Estimates, from a fitted model

Columns: ML-estimated polycrystalline bulk modulus [GPa]; ML-estimated volume per atom [Å³ per atom]; ML-estimated enthalpy of formation from the elements [eV/atom]
Fe2.325Co0.6Ca0.081Mg0.069Al1.9Si3O12 = 180 9.67 -2.74
Gd4Ga3Co3O15 = 180 11.52 -2.66
AuY5O8 = 150 13.77 -3.42
NdNiPO = 120 15.75 -2.08
Ni(BH4)2 = 19 8.59 -0.02
TaN0.7416O0.1854 = 320 11.39 -1.30
CaFeAs0.9P0.1Cl = 53 20.3 -1.32
Sn0.997Se0.4Te0.6 = 43 29.9 -0.34
Tm2I2O7 = 90 14.47 -2.09
Al4In2PdO11 = 200 10.18 -2.55
KLiFePO4F = 65 12.46 -2.51
KNaMgC2O6 = 57 11.60 -2.14
Cd2Si = 63 21.9 0.02
cubic MnCl2O6 (Pa-3) = 17 15.14 -0.40
cubic Ni2O (Pa-3) = 190 9.84 -0.62
orthorhombic BeB2O4 (Pnma) = 210 7.54 -2.88
FeBrO = 33 18.41 -1.25
IAs2 = 20 30.5 -0.06
SeFe4P12 = 140 13.97 -0.47
FeCu2BiO6 = 140 11.18 -1.07
LaAl3Ni3O8 = 160 10.60 -2.62
Mg9As2P4 = 56 21.5 -0.82
KEu(CoAs)4 = 47 18.35 -0.54
Na2MnC4N4 = 24 16.25 -0.17